Surrogate-model predictions for known or invented materials (not calculations).

With ML-r2SCAN meta-GGA, we obtain for MgIn2Ag15Au12 (space group C2/m) an imaginary dielectric function ε_2 (interband only) at 1 eV of 23. Calculations on AgBeGaTe3 (space group P212121) with ML-r²SCAN+rVV10 yield a S-wave velocity V_S of 2.0 km/s.